Machine-learning estimates, not calculations

Within surrogate r²SCAN+rVV10, a cubic CoGa (110)/stannite-type Cu2CdSnTe4 (001) junction (remark: this method failed a lab check: work of separation) is found to have a work of separation of 1.29 J/m².
Within surrogate r²SCAN+rVV10, Pm-3m PdCu3(100) on Fm-3m TaC(100) is found to have a work of separation of 2.59 J/m².